Predictions of a model fitted to DFT for possibly hypothetical materials (not calculations).

Q: What does ML-DFT (r2SCAN) give for the interface between Cu₃Al and a-Al₂O₃, with 2 interfacial O atoms per nm² (remark: a learned potential made the glass)?
A: The rigid work of separation is 2.2 J/m2.

Task: estimate the ML-hybrid DFT (HSE06) result for Sb on Sc's site in YScNi2Sb2 (Pm) (remark: further charges may be stable).
Answer: transition level ε(0/+) measured from the VBM 0.2 eV

Task: estimate the ML-r2SCAN+rVV10 result for Hg2Zn2Te3S (P21).
Answer: formation enthalpy -0.4 eV atom⁻¹

Task: estimate the ML-DFT (r2SCAN) result for ordered Rb₀.₂K₀.₈H (C2/m, no. 12).
Answer: mh 2.7 m_e